Estimates for ideal, clean interfaces

1. film of TiO$_2$(101) (P4$_2$/mnm) on HfZrO$_4$(101) (P$\bar{1}$) [baddeleyite (-101)]: estimated r2SCAN+rVV10 work of separation per unit area 1.94 J m-2
2. Bi(0001) on TiAl-ended Ti3AlC(111) (antiperovskite structure): estimated r2SCAN+rVV10 (remark: this method has passed no lab check, and failed one on pairs that react) interface separation energy 1.45 J m-2
3. Sb(0001) on ZrSi(111) (FeB structure): estimated r2SCAN+rVV10 (remark: this method has passed no lab check, and failed one on pairs that react) interface separation energy 1.09 J m-2
4. film of SrNbO$_3$(010) (Pnma) on Gd$_2$BiO$_2$(001) (I4/mmm): estimated r2SCAN+rVV10 work of separation per unit area 2.44 J m-2
5. film of Ti$_3$AlC(110) (Pm$\bar{3}$m) on KMgH$_3$(100) (Pm$\bar{3}$m): estimated r2SCAN+rVV10 (remark: this method failed a lab check: work of separation) work of separation per unit area 0.96 J m-2
6. film of In(101) (I4/mmm) on TaN(10$\bar{1}$1) (P$\bar{6}$2m): estimated r2SCAN+rVV10 work of separation per unit area 1.69 J m-2
7. film of Pb(100) (Fm$\bar{3}$m) on Bi$_2$GeO$_5$(100) (Cmc2$_1$): estimated r2SCAN+rVV10 (remark: this method failed a lab check: work of separation) work of separation per unit area 0.46 J m-2
8. film of PbO(100) (Pbcm) on MgPdF$_6$(01$\bar{1}$2) (R$\bar{3}$): estimated r2SCAN+rVV10 work of separation per unit area 0.61 J m-2